Ti3Cu2 in R-3m, (0001) face; ML-RPBE; O adsorption energy (RPBE) -2.37 eV